a-In0.12Ge0.65Se0.23; ML-r2SCAN+rVV10 (remark: a learned potential made the glass); mean coordination: 3.7
C18H13FN2O2 (space group P-1, #2); ML-r2SCAN+rVV10 shifted to the HSE06 gap; ideal solar cell efficiency for a 0.5 μm thick absorber with direct absorption only: 1.2 %
Zn2GaAsS2 (space group P1); ML-r2SCAN meta-GGA; polaron-renormalized electron effective mass: 0.158 mₑ
ordered Zn0.5Cd0.5Te0.5Se0.5 (space group P2_12_12_1, #19); ML-r2SCAN+rVV10; energy of the next conduction band above the lowest one: 1.04 eV
CsBe2InF8 (space group R-3, #148); ML-r2SCAN+U shifted to the HSE06 gap; refractive index in the long-wavelength limit: 1.406
Na2U3Nb2O15 (space group I4_1/amd, #141); ML-r2SCAN shifted to the HSE06 gap + SOC; ordinary refractive index at 589 nm: 2.06
Na9Al2BN6 (space group R-3c, #167); ML-r2SCAN shifted to the HSE06 gap; ordinary refractive index at 589 nm: 2.04
Ti2GaSi3 (space group Amm2, #38); ML-r2SCAN meta-GGA; single-crystal elastic constant C44: 106.2 GPa
AgMgSbS3 (space group P2_12_12_1, #19), Mg-on-Sb antisite (Mg_Sb); ML-r2SCAN with HSE06 band edges (remark: further charges may be stable); E_CBM - E(-/0): 1.85 eV
PdAg2Zn (space group P4/mmm); ML-r2SCAN meta-GGA; absorption cross section per particle volume (C_abs/V) for a small sphere immersed in water, 400 to 700 nm: 23.4 μm²/μm³
HfPtGa (space group P-62c, #190); ML-r2SCAN meta-GGA; universal anisotropy: 0.126
ZnScNpO6 (space group P4_2nm, #102); ML-r2SCAN meta-GGA; highest spin moment in any atom-centred sphere: 0.87 μ_B